Machine-learning estimates, not calculations

Within ML-predicted HSE06, the nearest-neighbour configuration of one As atom in place of a host Al atom and the W_Al substitutional defect in α-Al2O3 (remark: shallow levels aren't counted) is found to have a transition level for +5/+4 relative to the VBM of 1.65 eV.
Within ML-predicted HSE06, a Se_S substitution next to a vacant S site in sphalerite (ZnS) (remark: shallow levels aren't counted) is found to have a ε(0/-1) above the valence band maximum of 3.06 eV.
The As_N-Ti_Ga complex in wurtzite GaN (P63mc) was studied in ML-HSE06 (remark: shallow levels aren't counted), where its transition level above valence band (+1/0) equals 2.75 eV.
Ag at a Ga site paired with substitutional Mg on the Ga sublattice in zinc-blende GaAs was studied in surrogate HSE06 (remark: shallow levels aren't counted), where its position of the -2/-3 level above the VBM equals 0.94 eV.
Within ML-estimated HSE06, a nearest-neighbor pair of Ge on the Al site and As at a N site in wurtzite AlN (P63mc) (remark: shallow levels aren't counted) is found to have a transition level for +2/+1 relative to the VBM of 0.55 eV.
Within estimated HSE06, Ta replacing a Zn atom paired with the O vacancy in wurtzite ZnO (P63mc) (remark: shallow levels aren't counted) is found to have a transition level above valence band (+2/+1) of 2.07 eV.
An extra, interstitial manganese atom beside oxygen replacing a silicon atom in 3C-SiC (F-43m) was studied in ML-estimated HSE06 (remark: shallow levels aren't counted), where its +2/+1 thermodynamic level (from VBM) equals 0.72 eV.
The N_O-C_i pair in α-quartz GeO2 (P3121) was studied in ML-estimated HSE06 (remark: shallow levels aren't counted), where its position of the +1/0 level above the VBM equals 4.53 eV.
A nearest-neighbor pair of yttrium at a zinc site and tungsten at a gallium site in InGaZnO4 (P2/m) (an ordered alloy) was studied in surrogate HSE06 (remark: shallow levels aren't counted), where its ε(+4/+3) above the valence band maximum equals 1.77 eV.
The Si vacancy beside a B_Si substitution in α-quartz SiO2 was studied in ML-estimated HSE06 (remark: shallow levels aren't counted), where its ε(-3/-4) above the valence band maximum equals 6.03 eV.
The 1NN complex of Fe occupying one Hf site with the V_Zr defect in HfZrO4 (Pc) (an ordered alloy) was studied in estimated HSE06 (remark: shallow levels aren't counted), where its ε(0/-1) − E_V equals 1.16 eV.
Within ML-predicted HSE06, interstitial Cu and a single Sc atom replacing Zr on neighbouring sites in monoclinic ZrO2 (P21/c) (remark: shallow levels aren't counted) is found to have a transition level above valence band (+1/0) of 2.67 eV.
Within estimated HSE06, O on S's site next to Sc on W's site in bulk 2H-WS2 (remark: shallow levels aren't counted) is found to have a transition level above valence band (-1/-2) of 0.74 eV.
Within ML-estimated HSE06, Te at a site normally held by O and the Ta_Hf substitutional defect side by side in monoclinic HfO2 (remark: shallow levels aren't counted) is found to have a transition level above valence band (+1/0) of 4.38 eV.
Within estimated hybrid DFT (HSE06), vanadium at an interstitial site next to a vacant Si site in sinoite (disilicon dinitride oxide) (remark: shallow levels aren't counted) is found to have a transition level ε(3-/2-) measured from the VBM of 5.16 eV.
Within ML-HSE06, the Cu_Mo-F_S pair in 2H-MoS2 (P63/mmc) (remark: shallow levels aren't counted) is found to have a transition level for 0/-1 relative to the VBM of 0.33 eV.
Within estimated HSE06, N on O's site next to interstitial F in rutile (TiO2) (remark: shallow levels aren't counted) is found to have a ε(+4/+3) − E_V of 1.61 eV.
The nearest-neighbour configuration of substitutional Sn on the Si site and P at a site normally held by Si in β-Si3N4 (P63/m) was studied in ML-HSE06 (remark: shallow levels aren't counted), where its ε(+1/-1) − E_V equals 3.58 eV.
A nearest-neighbor pair of Sr in place of one La atom and substitutional As on the La sublattice in hexagonal La2O3 was studied in ML-HSE06 (remark: shallow levels aren't counted), where its -1/-3 level, VBM-referenced equals 3.9 eV.
The nearest-neighbour configuration of the Mn-on-Ga substitution and the Te-on-O substitution in beta-Ga2O3 (C2/m) was studied in surrogate HSE06 (remark: shallow levels aren't counted), where its position of the 0/-1 level above the VBM equals 3 eV.
Within ML-HSE06, a nearest-neighbor pair of an extra, interstitial cobalt atom and substitutional silver on the indium sublattice in bixbyite In2O3 (remark: shallow levels aren't counted) is found to have a +1/0 ionization level above the VBM of 1.65 eV.
The nearest-neighbour configuration of interstitial Cl and the B-on-W substitution in 2H-WSe2 (P63/mmc) was studied in estimated HSE06 (remark: shallow levels aren't counted), where its E(0/-1) − E_VBM equals 0.27 eV.
The Se_Si-K_i complex in silicon was studied in surrogate HSE06 (remark: shallow levels aren't counted), where its thermodynamic +2/+1 level above the valence band equals 0.24 eV.
Within surrogate HSE06, interstitial F next to C occupying one La site in rhombohedral perovskite LaAlO3 (remark: shallow levels aren't counted) is found to have a transition level above valence band (+4/+2) of 0.16 eV.